Machine-learning estimates, not calculations

{"compound": "Hf (101̄0)/Ta₂Te₃ (201̄) interface", "method": "ML-predicted r²SCAN+rVV10", "work of separation [J/m²]": 1.67}
{"compound": "Fm-3m NaI(110) on F-43m ZnTe(110)", "method": "ML-predicted r²SCAN+rVV10", "work of separation [J/m²]": 0.5}
{"compound": "I41md NbP(001) on Pna21 MgGeN2(100)", "method": "ML-predicted r²SCAN+rVV10", "remark": "this method failed a lab check: work of separation", "work of separation [J/m²]": 3.03}
{"compound": "P-6m2 TaN(10-10) on I-4 ZnIn2Se4(100)", "method": "ML-predicted r²SCAN+rVV10", "remark": "this method failed a lab check: work of separation", "work of separation [J/m²]": 0.27}
{"compound": "Au (110)/PdHg (101) interface", "method": "ML-predicted r²SCAN+rVV10", "work of separation [J/m²]": 2.14}
{"compound": "Bi (0001) deposited on Si-terminated Mo₅Si₃ (110) (W5Si3 structure)", "method": "ML-predicted r²SCAN+rVV10", "remark": "this method has passed no lab check, and failed one on pairs that react", "work of separation [J/m²]": 0.8}
{"compound": "rhombohedral GeTe (112̄0)/cubic SrZrO₃ (100) interface", "method": "ML-predicted r²SCAN+rVV10", "work of separation [J/m²]": 0.65}
{"compound": "Al (001) deposited on B-terminated W₂B (001) (CuAl2 structure)", "method": "ML-predicted r²SCAN+rVV10", "remark": "this method has passed no lab check, and failed one on pairs that react", "work of separation [J/m²]": 3.15}
{"compound": "Os (0001) deposited on NiGe (210) (MnP structure)", "method": "ML-predicted r²SCAN+rVV10", "remark": "this method has passed no lab check, and failed one on pairs that react", "work of separation [J/m²]": 3.37}
{"compound": "P6222 TaGe2(0001) on I4/mmm MoSi2(101)", "method": "ML-predicted r²SCAN+rVV10", "work of separation [J/m²]": 2.96}
{"compound": "Ta₂AlC (0001)/hexagonal YSi₂ (101̄1) interface", "method": "ML-predicted r²SCAN+rVV10", "work of separation [J/m²]": 3.97}
{"compound": "P6222 NbSi2(10-10) on Pnma Sb2Se3(100)", "method": "ML-predicted r²SCAN+rVV10", "remark": "this method failed a lab check: work of separation", "work of separation [J/m²]": 1.6}
{"compound": "Ti₂C (110)/CrB (010) interface", "method": "ML-predicted r²SCAN+rVV10", "work of separation [J/m²]": 4.86}
{"compound": "SrTl (100)/Hf₅Si₃ (0001) interface", "method": "ML-predicted r²SCAN+rVV10", "work of separation [J/m²]": 2.41}
{"compound": "ZrC (100)/Fe (100) interface", "method": "ML-predicted r²SCAN+rVV10", "work of separation [J/m²]": 2.99}
{"compound": "Sr₂NBr (101̄4)/PbClF (001) interface", "method": "ML-predicted r²SCAN+rVV10", "work of separation [J/m²]": 0.62}